Calculated results with some random noise added

| formula | case | functional | remark | binding energy (positive if they attract) (S_O(+4) + Si_Hf(0) → S_O–Si_Hf(+4)) [eV] |
|---|---|---|---|---|
| m-hafnia | (S_O–Si_Hf) defect complex | approximate hybrid DFT (HSE06) | S_O–Si_Hf(+4) has rearranged away from the named sites; a level of S_O–Si_Hf may be missing | 3.57 |